compound, method, remark, unrelaxed W_sep [J m-2]
a-HfO2/ZnMo interface, ML-r2SCAN, a learned potential made the glass, 1.2
a-Al2O3/V3Bi interface, ML-r2SCAN, a learned potential made the glass, 0.4
crystalline Sc3Zr on amorphous HfSiO4 with 7 O/nm² between them, ML-r2SCAN, a learned potential made the glass, 2.4
crystalline W3CrN4 on amorphous Al2O3, ML-r2SCAN, a learned potential made the glass, 1.3
a-SiO2/Al3Ru interface, ML-r2SCAN, a learned potential made the glass, 0.8
"a-Al2O3/largely disordered Pb3Os interface, interfacial oxygen 7 nm⁻²", ML-r2SCAN, a learned potential made the glass, 1.8
crystalline WZrN2 on amorphous Al2O3, ML-r2SCAN, a learned potential made the glass, 1.3
"a-Al2O3/crystalline Al3TiN4 interface, interfacial oxygen 7 nm⁻²", ML-r2SCAN, a learned potential made the glass, 4.4
"a-Al2O3/Cd3Rh interface, interfacial oxygen 4.5 nm⁻²", ML-r2SCAN, a learned potential made the glass, 2.5
a-Al2O3/crystalline MoWC2 interface, ML-r2SCAN, a learned potential made the glass, 1.0
Ti3Fe on amorphous SiO2, ML-r2SCAN, a learned potential made the glass, 3.0
a-ZrO2/ScMn interface, ML-r2SCAN, a learned potential made the glass, 4.2
a-ZrO2/largely disordered Cr3Pt interface, ML-r2SCAN, a learned potential made the glass, 3.3
crystalline NbPd on amorphous ZrO2, ML-r2SCAN, a learned potential made the glass, 3.1
a-SiO2/crystalline MoWN2 interface, ML-r2SCAN, a learned potential made the glass, 1.1
"a-HfSiO4/Al3Hf interface, interfacial oxygen 7 nm⁻²", ML-r2SCAN, a learned potential made the glass, 2.0